Estimates for ideal, clean interfaces

Within ML-r²SCAN+rVV10, Fm-3m ErAs(100) on R-3 CaMgC2O6(10-14) (remark: this method failed a lab check: work of separation) is found to have a separation work of 0.62 J/m2. a film of Hf5Ge3(0001) on Ni2Ge(100) was studied in ML-r²SCAN+rVV10, where its separation work equals 3.83 J/m2. Within ML-r²SCAN+rVV10, I-42d ZnSiAs2(110) on Fm-3m CdF2(110) is found to have a separation work of 1.44 J/m2. Within ML-r²SCAN+rVV10, I41/a CaWO4(001) on Fm-3m BaF2(111) is found to have a separation work of 0.62 J/m2. Within ML-r²SCAN+rVV10, Pm-3m FeRh(100) on I4/mmm K2HgO2(001) (remark: this method failed a lab check: work of separation) is found to have a separation work of 0.52 J/m2. a film of ThCl4(101) on MgO(100) was studied in ML-r²SCAN+rVV10, where its separation work equals 0.25 J/m2. Within ML-r²SCAN+rVV10, a film of HoHg(100) on Sr2NI(11-20) (remark: this method failed a lab check: work of separation) is found to have a separation work of 1.34 J/m2. a film of TaRu(111) on MoSi2(110) was studied in ML-r²SCAN+rVV10, where its separation work equals 5.06 J/m2. Within ML-r²SCAN+rVV10, Au(001) on LiF(001) (remark: this method failed a lab check: a work of adhesion's change between two substrates) is found to have an ideal work of separation (W_sep) of 0.46 J/m2. Within ML-r²SCAN+rVV10, a film of NbAs(101) on rhombohedral GeTe(11-20) (remark: this method failed a lab check: work of separation) is found to have a separation work of 1.42 J/m2. a film of Fe3Al2Si4(021) on HfN(100) was studied in ML-r²SCAN+rVV10, where its separation work equals 2.68 J/m2. Within ML-r²SCAN+rVV10, a film of YPt3(110) on CuInS2(110) (remark: this method failed a lab check: work of separation) is found to have a separation work of 2.38 J/m2. Within ML-r²SCAN+rVV10, a film of cubic SrZrO3(110) on ThSe2(100) is found to have a separation work of 1.17 J/m2. a film of NdS(100) on Cu2S(101) was studied in ML-r²SCAN+rVV10 (remark: this method failed a lab check: work of separation), where its separation work equals 1.23 J/m2. Ag(001) on ReO3(110) (rhenium trioxide structure) was studied in ML-r²SCAN+rVV10 (remark: this method has passed no lab check, and failed one on pairs that react), where its ideal work of separation (W_sep) equals 0.77 J/m2. Within ML-r²SCAN+rVV10, Cu3Au(111) on B-ended MoB2(0001) (rhombohedral MoB2 structure) (remark: this method has passed no lab check, and failed one on pairs that react) is found to have an ideal work of separation (W_sep) of 2.92 J/m2. Within ML-r²SCAN+rVV10, a film of IrGe4(10-11) on ZnSe(110) (remark: this method failed a lab check: work of separation) is found to have a separation work of 0.55 J/m2. I4/mcm Ta2B(211) on Pm-3m YZn(100) was studied in ML-r²SCAN+rVV10, where its separation work equals 3.37 J/m2. a film of SmRh(100) on InN(10-10) was studied in ML-r²SCAN+rVV10 (remark: this method failed a lab check: work of separation), where its separation work equals 3.03 J/m2. Within ML-r²SCAN+rVV10, Ce(111) on WO2(111) (remark: this method has passed no lab check, and failed one on pairs that react) is found to have an ideal work of separation (W_sep) of 2.58 J/m2. a film of Gd2Ti2O7(110) on TlBr(110) was studied in ML-r²SCAN+rVV10, where its separation work equals 0.52 J/m2. a film of Ta2Si(211) on LaPd3(111) was studied in ML-r²SCAN+rVV10, where its separation work equals 3.02 J/m2. a film of K2PtCl4(001) on BaTe(100) was studied in ML-r²SCAN+rVV10, where its separation work equals 0.16 J/m2. Within ML-r²SCAN+rVV10, Ca(111) on CaZrO3(001) (remark: this method failed a lab check: a work of adhesion's change between two substrates) is found to have an ideal work of separation (W_sep) of 1.14 J/m2. Within ML-r²SCAN+rVV10, P4/mmm TiAl(110) on Fm-3m Co(100) is found to have a separation work of 4.49 J/m2. Within ML-r²SCAN+rVV10, a film of Mg(10-10) on MgB7(001) (remark: this method failed a lab check: work of separation) is found to have a separation work of 2.34 J/m2. Within ML-r²SCAN+rVV10, a film of Sr3SnO(100) on VTc(111) is found to have a separation work of 2.36 J/m2. Within ML-r²SCAN+rVV10, a film of PrPt2(100) on ScSe(100) is found to have a separation work of 2 J/m2. Al(001) on LaInO3(001) was studied in ML-r²SCAN+rVV10 (remark: this method failed a lab check: a work of adhesion's change between two substrates), where its ideal work of separation (W_sep) equals 2.14 J/m2. a film of SnF4(001) on WSe2(0001) was studied in ML-r²SCAN+rVV10, where its separation work equals 0.2 J/m2. a film of MnTiO3(10-14) on NaNO3(10-14) was studied in ML-r²SCAN+rVV10, where its separation work equals 0.91 J/m2. Within ML-r²SCAN+rVV10, Pt3Sn(111) on Si-terminated W5Si3(110) (remark: this method has passed no lab check, and failed one on pairs that react) is found to have an ideal work of separation (W_sep) of 2.91 J/m2.